Machine-learning estimates, not calculations

Compound; Symmetry; Case; Theory; Remark; Result
bromellite (beryllium monoxide); -; antisite oxygen on the beryllium sublattice next to iron in an interstitial position; ML-predicted DFT-HSE06; -; pairing energy (O_{Be}′′′′ + Fe_{i}× ⇌ (O_{Be}-Fe_{i})′′′′, positive = bound) 3.28 eV
cubic diamond (carbon); -; silicon on a lattice site next to tungsten on a lattice site; surrogate DFT-HSE06; shallow levels aren't counted; acceptor level (0/1−) above Ev 4.72 eV
α-aluminum(III) oxide; -; arsenic dopant on an oxygen site next to an iron dopant on an aluminum site; estimated DFT-HSE06; -; pairing energy (As_{O}•• + Fe_{Al}× ⇌ (As_{O}-Fe_{Al})••, positive = bound) 1.44 eV
diamond cubic Si; Fd-3m; N on Si's site next to interstitial Fe; ML-DFT-HSE06; shallow levels aren't counted; donor level (1+/0) above Ev 0.44 eV
monoclinic HfO2; P21/c; Cd on Hf's site next to Si on Hf's site; ML-estimated DFT-HSE06; shallow levels aren't counted; triple acceptor level (2−/3−) above Ev 5.14 eV
MgO (magnesium monoxide); #225; sodium dopant on a magnesium site next to a zirconium dopant on a magnesium site; estimated DFT-HSE06; shallow levels aren't counted; donor level (1+/0) above Ev 5.13 eV
2H-moly disulfide; -; selenium dopant on a sulfur site next to potassium in an interstitial position; ML-predicted DFT-HSE06; -; pairing energy (Se_{S}× + K_{i}• ⇌ (Se_{S}-K_{i})•, positive = bound) -0.04 eV
3C-gallium monophosphide; -; sulfur dopant on a phosphorus site next to chlorine in an interstitial position; estimated DFT-HSE06; -; pairing energy (Fermi energy at the valence band edge, positive = bound) -0.24 eV
zinc-blende GaSb; F-43m; O on Sb's site next to Te on Sb's site; ML-estimated DFT-HSE06; -; pairing energy (O_{Sb}′ + Te_{Sb}• ⇌ (O_{Sb}-Te_{Sb})×, positive = bound) 0.61 eV
hexagonal gallium mononitride; -; fluorine dopant on a nitrogen site next to a tin dopant on a gallium site; ML-predicted DFT-HSE06; shallow levels aren't counted; transition level (3+/1+) above Ev 1.44 eV
2H-tungsten(IV) selenide; -; carbon in an interstitial position next to vanadium in an interstitial position; ML-predicted DFT-HSE06; -; pairing energy (C_{i}× + vanadium_{i}• ⇌ (C_{i}-vanadium_{i})•, positive = bound) 1.53 eV
beta-gallium sesquioxide; #12; lutetium dopant on a gallium site next to a zirconium dopant on a gallium site; surrogate DFT-HSE06; -; pairing energy (Fermi energy at mid-gap, positive = bound) 0.06 eV
rutile germanium(IV) oxide; -; germanium vacancy defect next to beryllium in an interstitial position; ML-DFT-HSE06; -; pairing energy (neutral defects, positive = bound) 8.04 eV
3C-carborundum; -; arsenic dopant on a carbon site next to an antimony dopant on a silicon site; ML-DFT-HSE06; -; pairing energy (neutral defects, positive = bound) -0.65 eV
fluorite-type calcium difluoride; #225; interstitial strontium (Sr_{i}) diffusion, charge state +2; ML-DFT-r2SCAN; -; migration barrier 2.43 eV
bixbyite In2O3; Ia-3; C on In's site next to Mn on In's site; surrogate DFT-HSE06; -; pairing energy (neutral defects, positive = bound) 0.45 eV
low quartz (silicon(IV) oxide); -; copper in an interstitial position next to hydrogen in an interstitial position; estimated DFT-HSE06; shallow levels aren't counted; transition level (2+/0) above Ev 3.42 eV
YF3; Pnma; S migration by the interstitial mechanism, orthorhombic, charge -2; ML-predicted DFT-HSE06; -; migration barrier 1.11 eV
BN (boron nitride); #216; fluorine dopant on a nitrogen site next to a phosphorus dopant on a boron site; estimated DFT-HSE06; -; pairing energy (F_{N}× + P_{B}•• ⇌ (F_{N}-P_{B})••, positive = bound) 2.02 eV
InGaZnO4; P2/m; Ti on Zn's site next to interstitial F, an ordered alloy; estimated DFT-HSE06; shallow levels aren't counted; double donor level (2+/1+) above Ev 0.16 eV
monoclinic zirconium(IV) oxide; #14; interstitial sodium (Na_{i}) diffusion, charge state +1; estimated DFT-r2SCAN; -; migration barrier 2.32 eV
HfZrO4 (hafnium zirconate); #7; sodium dopant on a hafnium site next to hydrogen in an interstitial position, ordered alloy structure; ML-estimated DFT-HSE06; -; pairing energy (neutral defects, positive = bound) 4.97 eV
zinc-blende ZnS; #216; interstitial lithium (Li_{i}) diffusion, charge state +1; ML-DFT-r2SCAN; -; migration barrier 0.59 eV
zinc-blende aluminium arsenide; #216; interstitial molybdenum (Mo_{i}) diffusion, charge state +2; surrogate DFT-HSE06; -; migration barrier 1.5 eV